YSe on top of H-terminated diamond(001)
functional: ML-r²SCAN with HSE06 band edges
remark: this method failed a lab check
electron barrier: 4.34 eV

ScAu on top of 3C-SiC(110)
functional: ML-r²SCAN with HSE06 band edges
remark: this method failed a lab check
electron barrier: 0.59 eV

TiRe on β-Ga2O3(-201)
functional: ML-r²SCAN with HSE06 band edges
remark: this method failed a lab check
electron barrier: -0.27 eV

Ni3Sn4 on 3C-SiC(001)
functional: ML-r²SCAN with HSE06 band edges
remark: this method failed a lab check
electron barrier: 0.69 eV

La₄Rh₃ on top of Cd₂SeTe(001)
functional: ML-r²SCAN with HSE06 band edges
remark: this method failed a lab check
electron barrier: -0.41 eV

V₃Pd on top of Ge(111)
functional: ML-r²SCAN with HSE06 band edges
remark: this method failed a lab check
electron barrier: 0.55 eV

TiSb₂ on top of c-BN(001)
functional: ML-r²SCAN with HSE06 band edges
remark: this method failed a lab check
electron barrier: 2.94 eV

ErGa₂ on top of c-BN(110)
functional: ML-r²SCAN with HSE06 band edges
remark: this method failed a lab check; 4f levels left out
electron barrier: 2.63 eV